| formula | theory | grain boundary segregation free energy [eV] |
|---|---|---|
| Mo host with H solute at T = 900 K | ML-r2SCAN | -0.79 |
| Ti host with Pt solute at T = 700 K | ML-r2SCAN | -0.42 |
| I in Pt at 800 K | ML-r2SCAN | -0.98 |
| Ir in Ni at 500 K | ML-r2SCAN | -0.21 |
| Mo host with Sr solute at T = 550 K | ML-r2SCAN | -2.24 |
| Zr in Rh at 450 K | ML-r2SCAN | -0.59 |
| Cu host with P solute at T = 900 K | ML-r2SCAN | -0.83 |
| Pt host with C solute at T = 850 K | ML-r2SCAN | -0.31 |
| Mo host with Ca solute at T = 650 K | ML-r2SCAN | -1.46 |
| Au host with Ni solute at T = 400 K | ML-r2SCAN | -0.14 |
| Si in Ni at 600 K | ML-r2SCAN | -0.40 |
| Au host with Pb solute at T = 700 K | ML-r2SCAN | -0.46 |
| Al host with Cl solute at T = 550 K | ML-r2SCAN | -1.41 |
| N in Co at 600 K | ML-r2SCAN | -0.63 |
| Ag host with Li solute at T = 600 K | ML-r2SCAN | -0.09 |
| Co host with Ge solute at T = 400 K | ML-r2SCAN | -0.34 |
| Al host with Zn solute at T = 500 K | ML-r2SCAN | -0.16 |
| Co host with S solute at T = 800 K | ML-r2SCAN | -1.02 |
| Ti host with La solute at T = 750 K | ML-r2SCAN | -0.42 |
| Rh host with O solute at T = 650 K | ML-r2SCAN | -1.17 |
| Au in Ti at 600 K | ML-r2SCAN | -0.34 |
| Cu host with Be solute at T = 800 K | ML-r2SCAN | -0.40 |
| Ni host with H solute at T = 900 K | ML-r2SCAN | -0.26 |
| Al in Ir at 900 K | ML-r2SCAN | -0.22 |
| Ba-doped hcp-Co at 550 K | ML-r2SCAN | -2.07 |
| Hg in Al at 750 K | ML-r2SCAN | -0.42 |
| Al host with Cd solute at T = 750 K | ML-r2SCAN | -0.37 |
| Te-doped hcp-Co at 850 K | ML-r2SCAN | -0.75 |
| Tc in Cu at 850 K | ML-r2SCAN | -0.29 |
| Pt host with In solute at T = 500 K | ML-r2SCAN | -0.19 |
| W host with Be solute at T = 550 K | ML-r2SCAN | -1.86 |
| Cu host with H solute at T = 800 K | ML-r2SCAN | -0.20 |